Learned estimates of DFT results for known or invented materials:

compound; symmetry; system; functional; ionization potential (IP) [eV]
CaGeO3; P-1; (001) surface, from the bulk band edges; ML-HSE06; 7.32
WSi2N4; R-3m; (0001) surface, from the bulk band edges; ML-r²SCAN; 5.09
K4V2O6Te2·3H2O; C2/c; (110) surface, from the bulk band edges; ML-r²SCAN; 5.31
Ta8Be5Sn8Ge2Pt11; P-1; (100)-oriented surface, from the bulk band edges; ML-r²SCAN; 4.88
BiNaRu2O8; P-1; (010) surface, from the bulk band edges; ML-r²SCAN; 5.79
AgCd2GaSe2Te2; Cm; (010)-oriented surface, from the bulk band edges; ML-HSE06; 5.43
CrNbO4 (chromium niobate); I41md; (100)-oriented surface, from the bulk band edges; ML-HSE06; 7.95
Bi2O3; Fdd2; (010) surface, from the bulk band edges; ML-HSE06; 5.62